Estimated by a model fitted to DFT

compound; functional; remark; work of separation [J/m²]
Pm-3m BaMoO3(111) on I41/amd LuPO4(110); ML-r2SCAN+rVV10; this method failed a lab check: work of separation; 1.7
Pnma Pt3Ge2(100) on Pm-3m TiRe(111); ML-r2SCAN+rVV10; -; 4.7
P4/mmm TlAlF4(001) on Fm-3m MgS(100); ML-r2SCAN+rVV10; -; 0.3
RbI(110) covered by BaSb2O6(10-12); ML-r2SCAN+rVV10; -; 0.5